Estimates, from a fitted model

# ML-estimated c-axis lattice constant [Angstrom]; ML-estimated modulus of compression [GPa]; ML-estimated melting temperature [kelvin]
rhombohedral BaCuMnO12Ti4Zn (R-3) | 14.46, 168, 1600
tetragonal Nd2Si2.76Al0.24O3.5N3.5 (P-421m) | 5.67, 146, 1900
hexagonal NiNdRh (P-62m) | 5.73, 117, 1400
hexagonal BaHgPb (P63mc) | 8.23, 32.3, 960
tetragonal LiRb11Ir4O16 (I-42m) | 8.48, 36.6, 1100
hexagonal RuI2.76Cl0.24 (P63/mcm) | 10.55, 17.9, 700
tetragonal EuCuAs0.6P0.4F (P4/nmm) | 10.09, 69, 1400
YbV4Al8 (I4/mmm) | 6.09, 115, 1700
rhombohedral As1.84BaCo2O8V0.16 (R-3) | 22.36, 58, 1400
hexagonal CdIr2 (P63/mmc) | 7.46, 208, 1700
tetragonal EuMgBi2 (I4/mmm) | 12.86, 37.2, 1100
rhombohedral Co4C3 (R-3m) | 12.89, 250, 1400
rhombohedral Bi0.6Na0.4Ti0.6Zr0.4O3 (R3c) | 13.66, 106, 1500
hexagonal Zn0.92Co0.08S (P63mc) | 8.96, 76, 1700
tetragonal K2MgTa2O7 (P42/mnm) | 8.81, 116, 1800
tetragonal RbH3SeC3N2O3 (I41/a) | 10.53, 12.9, 500